Crystal & Symmetry & Theory & Constringence \\
\hline
HfZr3Ge2Cl24 & Cmc21 & ML-r2SCAN+rVV10 shifted to the HSE06 gap & 26.5 \\
Na2Li2La4PdPtO12 & No. 160 & ML-r2SCAN shifted to the HSE06 gap & 17.9 \\